Estimates from a network trained on simulations for materials that may not exist (not simulated directly)

ML-HSE06 run on B₂NaO₆Ta [R3̄, #148], (101̄1) facet, from the bulk band edges finished: ionization potential (IP) = 8.74 eV
ML-HSE06 run on ClORh [P6₃mc, #186], (101̄0) facet, from the bulk band edges finished: ionization potential (IP) = 7.38 eV
ML-HSE06 run on BaCaO2 [Cmcm], (010) surface, from the bulk band edges finished: ionization potential (IP) = 4.12 eV
ML-HSE06 run on La₂Te₅Zr [Pnma, #62], (100) facet, from the bulk band edges finished: ionization potential (IP) = 4.59 eV
ML-HSE06 run on Ba₃S₄Zn [R3̄c, #167], (0001) facet, from the bulk band edges finished: ionization potential (IP) = 4.96 eV
ML-HSE06 run on Cu₂La₂O₅ [Pbam, #55], (010) facet, from the bulk band edges finished: ionization potential (IP) = 5.58 eV
ML-r2SCAN+rVV10 run on GaSSe₃ [R3̄, #148], (101̄4) facet, from the bulk band edges finished: ionization potential (IP) = 5.67 eV
ML-r²SCAN run on CaCrO4 [Cmce], (100) surface, from the bulk band edges finished: ionization potential (IP) = 7.96 eV